Machine-learning estimates, not calculations

trigonal HfTe2(0001) deposited on hexagonal C(0001) by surrogate r2SCAN+rVV10 -> work of separation 0.37 J/m²
Pm-3m TbZn(100) on Fd-3m HfMo2(100) by surrogate r2SCAN+rVV10 -> work of separation 3.69 J/m²
cubic LaPb3(110) deposited on monoclinic CuAl(11-2) by surrogate r2SCAN+rVV10 -> work of separation 1.8 J/m²
hcp Os(0001) deposited on trigonal SiO2(01-11) by surrogate r2SCAN+rVV10 (remark: this method failed a lab check: work of separation) -> work of separation 2.05 J/m²
B2 ErMg(110) deposited on marcasite-type OsSb2(110) by surrogate r2SCAN+rVV10 (remark: this method failed a lab check: work of separation) -> work of separation 2.38 J/m²
cubic Li3Sb(100) deposited on monoclinic Zn2V2O7(110) by surrogate r2SCAN+rVV10 -> work of separation 1.29 J/m²
NiAl(110) on Na2O(110) (antifluorite structure) by surrogate r2SCAN+rVV10 (remark: this method failed a lab check: a work of adhesion's change between two substrates) -> work of separation 1.36 J/m²
rhombohedral Ti8C5(01-12) deposited on monoclinic Ni3Sn4(001) by surrogate r2SCAN+rVV10 -> work of separation 2.34 J/m²